Estimates, from a fitted model

For each compound: ML-estimated enthalpy of formation [eV/atom]; ML-estimated Young's modulus [GPa]; ML-estimated room-temperature thermal conductivity [W/(m K)]
InCl$_{3}$: -1.40 20.0 1.69
Ca$_{5}$Ag$_{3}$PtPb$_{2}$: -0.54 56 20.1
RbLuAg: -0.07 20.4 20.8
ZrSi$_{2}$Ag$_{7}$F$_{19}$: -2.44 33.7 0.56
NaMnO$_{4}$: -1.36 29.1 2.72
HfPt$_{2}$: -1.07 195 16.0
Sr$_{2}$C: -0.01 37.8 3.31
Li$_{2}$SnF$_{6}$: -2.99 74 4.48
YbZr2: -0.05 62 12.3
BaB$_{4}$: -0.39 263 19.8
cubic Cd$_{2}$Si (Fm$\bar{3}$m, #225): 0.03 82 10.5
KBrO$_{2}$F$_{2}$: -1.14 22.6 0.84
TmP: -1.74 156 9.8
Fe$_{5}$Pd$_{3}$: -0.09 153 56
Ga$_{2}$Mo$_{3}$: -0.14 265 13.8
Na2Se5: -0.54 23.4 0.91